Estimated by a model fitted to DFT

When Ta on Zr's site next to Ti on Zr's site in monoclinic ZrO2 (P21/c) is calculated with ML-estimated HSE (remark: shallow levels aren't counted), the acceptor level (0/-) above Ev is 4.75 eV.